ML estimates for materials that may not exist (not first-principles results)

crystal  space group  case  theory  remark  result
amorphous Zn51In22Ga15Ba12 oxide  -  -  ML-r²SCAN+rVV10  a learned potential made the glass  formation energy per atom (E_form) -1.85 eV per atom
NaCu3B (1 1 2)  P4/mmm  -  ML-DFT (r2SCAN)  -  electron work function 3.58 eV
Gd2GeO5  C2/c  -  ML-hybrid DFT (HSE06)  -  optical permittivity ε_opt 3.39
Si(111) contacted by Sc5Si3, with interfacial Be  -  -  ML-r²SCAN with HSE06 band edges  this method failed a lab check  E_c − E_F at the interface 0.25 eV
BaLa2Hf3Nb3O16  I4122  -  ML-DFT (r2SCAN)  -  compression modulus 188 GPa
Cs2SrThO4  P2/m  -  ML-DFT (r2SCAN)  -  Tr(κ_L)/3 of the isotopically pure material at room temperature (BTE, r2SCAN functional) 2.59 W/(m K)
Ti-Si-O-N glass (cation ratio Ti:Si = 60:40, N/(N+O) = 0.3)  -  -  an ML model of a learned potential  -  ρ 3.62 g cm⁻³
Ta4CoAs  P63mc  -  ML-hybrid DFT (HSE06)  -  estimated band gap 0.00 eV
O-terminated diamond(111) contacted by ZrNi2Si2  -  -  ML-DFT (r2SCAN)  -  interfacial energy σ -5.25 J/m2
CaPt2Si  Pnma  single Pt ↔ Ca site swap, charge: 0  ML-DFT (r2SCAN)  -  energy required to interchange two atoms on nearby lattice sites 3.20 eV
CaY2HfTe6  C2/m  Ca_Hf  ML-hybrid DFT (HSE06)  further charges may be stable  E(0/1-) - E_VBM 0.00 eV
TlB8IO4  C2/m  -  ML-DFT (r2SCAN)  -  ε(0) 7.7